Estimates, from a fitted model

# ML-estimated band-gap energy [eV]; ML-estimated Debye temperature [kelvin]; ML-estimated highest optical phonon frequency [cm-1]; ML-estimated thermal conductivity λ [W m⁻¹ K⁻¹]; ML-estimated high-frequency permittivity
Sn0.52Ca0.48Se (space group Fm-3m): 1.00 240 170 1.40 12.5
Fe₂Mn₂O₇ (iron manganese oxide): 1.34 590 710 7.2 7.4
Cd₀.₇Zn₀.₃Se (cadmium zinc selenide): 1.92 200 210 3.32 6.1
ZnC₀.₇₅Ru₀.₂₅O₃: 2.80 440 1500 2.27 3.51
KCu3Sn2O6: 2.13 340 750 3.53 4.24
Si₀.₉₉Te₀.₀₁O₂: 8.14 570 1200 5.7 2.33
Sr7Sc2Ta3Ga3O22: 4.51 470 820 2.96 4.11
W0.94Mo0.06Se2: 1.58 230 330 26.6 12.6